# Estimates from a network trained on simulations (not simulated directly)

ML-r²SCAN+rVV10 predicts that the (001) surface of VOClF2 in Pnma has a surface energy σ of 0.1 J/m^2.
ML-r²SCAN+rVV10 gives the (111) surface of BaMgRuP in P4/nmm a surface energy σ of 0.8 J/m^2.
ML-r²SCAN gives SrVO3 (100) in #221 a surface energy σ of 1.2 J/m^2.
ML-r²SCAN+rVV10 gives CaBi2ZrS6 (010) in #43 a surface energy σ of 0.6 J/m^2.
ML-r²SCAN predicts that Na12Mo6O23Se (01-1) in #1 has a surface energy σ of 0.3 J/m^2.
ML-r²SCAN predicts that V12Zn3Si (001) in #47 has a surface energy σ of 2.3 J/m^2.
ML-r²SCAN+rVV10 predicts that La6Co2Pt (2-1-11) in #162 has a surface energy σ of 0.7 J/m^2.
ML-r²SCAN predicts that Ho2Pt2In (201) in #127 has a surface energy σ of 1.2 J/m^2.
ML-r²SCAN gives Mg3GaNi8 (110) in #111 a surface energy σ of 1.8 J/m^2.
ML-r²SCAN+rVV10 predicts that the (01-13) surface of SnIn2Se3 in P3m1 has a surface energy σ of 0.4 J/m^2.
ML-r²SCAN gives Hf2Pd (21-31) in #189 a surface energy σ of 1.9 J/m^2.
ML-r²SCAN+rVV10 predicts that Ba2MnScSe5 (100) in #36 has a surface energy σ of 0.7 J/m^2.
ML-r²SCAN predicts that cubic HfMo2O8 (100) in #198 has a surface energy σ of 0.6 J/m^2.
ML-r²SCAN gives the (1-10) surface of Ca3Nb4CuO13 in P1 a surface energy σ of 1.0 J/m^2.
ML-r²SCAN predicts that Pr4Cu3In8 (001) in #111 has a surface energy σ of 1.0 J/m^2.
ML-r²SCAN predicts that Si3OC (0001) in #148 has a surface energy σ of 1.0 J/m^2.